Machine-learning estimates, not calculations

| Crystal | Space group | Case | Method | Remark | Result |
|---|---|---|---|---|---|
| monoclinic HfO2 | P21/c | nickel-beryllium pair (Ni_{i}–Be_{Hf}) | ML-predicted HSE06 | shallow levels aren't counted | transition level ε(+/2+) measured down from the CBM 4.95 eV |
| Si-I | - | tin-chlorine pair (Sn_{Si}–Cl_{Si}) | surrogate HSE06 | - | pairing energy (positive if bound) for Cl_{Si}^{2+} + Sn_{Si}^{0} ⇌ (Cl_{Si}-Sn_{Si})^{2+} 0.5 eV |
| beta-SiC | - | vacancy-germanium pair (V_{C}–Ge_{Si}) | estimated HSE06 | shallow levels aren't counted | transition level ε(0/+) measured from the VBM 1.85 eV |
| alpha-GaN | - | oxygen-arsenic pair (O_{i}–As_{N}) | ML-estimated HSE06 | - | pairing energy (positive if bound) for As_{N}^{+} + O_{i}^{+} + h⁺ ⇌ (As_{N}-O_{i})^{3+} 1.16 eV |
| alpha-quartz SiO2 | P3221 | oxygen-aluminum pair (O_{i}–Al_{Si}) | surrogate HSE06 | shallow levels aren't counted | transition level ε(+/2+) measured from the VBM 0.24 eV |
| ZrHfO4 | Pc | interstitial tantalum (Ta_{i}) diffusion, ordered ferroelectric, net charge +5 | surrogate r²SCAN | - | migration barrier 2.47 eV |
| Al2O3 | R-3c | interstitial nitrogen (N_{i}) diffusion, corundum, singly negative | estimated r²SCAN | - | migration barrier 1.77 eV |
| baddeleyite (ZrO2) | - | vacancy-lanthanum pair (V_{Zr}–La_{Zr}) | estimated HSE06 | - | pairing energy (positive if bound) for neutral pair from neutral constituents 1.32 eV |